Estimated by a model fitted to DFT

Task: estimate the ML-predicted HSE06 result for the B_Hf substitutional defect and substitutional Al on the Hf site on neighbouring sites in monoclinic HfO2.
Answer: stabilization energy of the pair in Al_Hf(0) + B_Hf(0) → Al_Hf–B_Hf(0) 1.5 eV